Estimated by a model fitted to DFT

| Compound | Functional | Remark | Work of separation W_sep [J m⁻²] |
|---|---|---|---|
| P63/mcm Ti5Si3(10-10) on Fd-3m YIr2(110) | ML-r2SCAN+rVV10 | - | 5.74 |
| P63/mmc TaS2(0001) on I4/mmm TiH2(101) | ML-r2SCAN+rVV10 | - | 1.44 |
| tetragonal CuAl2 (110)/hexagonal Be (0001) | ML-r2SCAN+rVV10 | - | 2.19 |
| TeO2 (101) with a TiN (001) overlayer | ML-r2SCAN+rVV10 | this method failed a lab check: a work of adhesion's change between two substrates | 0.82 |
| cubic SrPd2 (100)/rhombohedral Ca2PI (10-14) | ML-r2SCAN+rVV10 | this method failed a lab check: work of separation | 1.15 |
| orthorhombic Fe3Al2Si4 (010)/tetragonal ZrAl3 (101) | ML-r2SCAN+rVV10 | - | 3.08 |
| Cmcm NbB(111) on P4/mmm CuAu(101) | ML-r2SCAN+rVV10 | - | 3.18 |
| Pm-3m LaZn(110) on P63mc ZnO(11-20) | ML-r2SCAN+rVV10 | this method failed a lab check: work of separation | 2.07 |
| orthorhombic GeAsSe (001)/cubic Bi2Sn2O7 (110) | ML-r2SCAN+rVV10 | - | 0.22 |
| orthorhombic SrSi6N8 (010)/rhombohedral KLaTe2 (0001) | ML-r2SCAN+rVV10 | - | 0.35 |
| tetragonal Zr2Si (211)/orthorhombic YGe (001) | ML-r2SCAN+rVV10 | - | 2.22 |
| I41/a BaWO4(112) on Fd-3m Si(100) | ML-r2SCAN+rVV10 | - | 1.05 |
| tetragonal MoO2 (001)/CsCl-type HoHg (100) | ML-r2SCAN+rVV10 | - | 3.68 |
| trigonal Ti3O (0001)/hexagonal AgCoO2 (0001) | ML-r2SCAN+rVV10 | this method failed a lab check: work of separation | 2.99 |
| rhombohedral Ni3C (01-12)/trigonal Mg4Ta2O9 (0001) | ML-r2SCAN+rVV10 | this method failed a lab check: work of separation | 1.88 |
| tetragonal BaSrTi2O6 (110) [perovskite (100)]/orthorhombic SrHfO3 (001) | ML-r2SCAN+rVV10 | - | 1.65 |
| trigonal TiSe2 (0001)/cubic K2Se (111) | ML-r2SCAN+rVV10 | this method failed a lab check: work of separation | 0.31 |
| orthorhombic FeAl3Si2 (001)/chalcopyrite-type CuPN2 (101) | ML-r2SCAN+rVV10 | this method failed a lab check: work of separation | 3.14 |
| Pmmm KAuO2(010) on F-43m TiNiSn(110) | ML-r2SCAN+rVV10 | - | 0.35 |
| cubic CoGa (110)/rhombohedral LaCuO2 (01-12) | ML-r2SCAN+rVV10 | this method failed a lab check: work of separation | 1.04 |
| fcc Ag (100)/tetragonal InGaSb2 (100) [zincblende (110)] | ML-r2SCAN+rVV10 | this method failed a lab check: work of separation | 1.18 |
| Pnma SrIn2O4(001) on Pa-3 MgTe2(100) | ML-r2SCAN+rVV10 | - | 0.96 |
| orthorhombic Nb2B3 (010)/antifluorite Ir2P (110) | ML-r2SCAN+rVV10 | - | 4.58 |
| Pnma Ni2Si(001) on R3m Sb2TeSe2(0001) | ML-r2SCAN+rVV10 | this method failed a lab check: work of separation | 1.22 |